| compound | theory | remark | result |
|---|---|---|---|
| non-crystalline 29In2O3-37.4ZnO-24.5SnO2-9ZrO2 (mol%) | ML-r2SCAN meta-GGA | a learned potential made the glass | static dielectric constant 16.0 |
| non-crystalline Sr0.63Si0.37O1.137N0.155 | an ML model of a learned potential | - | dens. 3.93 g/cm^3 |